Estimates for ideal, clean interfaces

ML-r2SCAN+rVV10 run on P63/mmc Hf(10-10) on C2/m Nb6C5(11-1) finished: ideal work of separation (W_sep) = 5.61 J/m^2
ML-r2SCAN+rVV10 run on cubic Ti₂C (100)/rhombohedral CuFeO₂ (011̄2) junction (remark: this method failed a lab check: work of separation) finished: ideal work of separation (W_sep) = 2.72 J/m^2
ML-r2SCAN+rVV10 run on cubic Co₂MnSi (110)/orthorhombic BaMgF₄ (010) junction (remark: this method failed a lab check: work of separation) finished: ideal work of separation (W_sep) = 0.57 J/m^2
ML-r2SCAN+rVV10 run on hexagonal WC (112̄0)/monoclinic Pt₃Si (111̄) junction finished: ideal work of separation (W_sep) = 4.77 J/m^2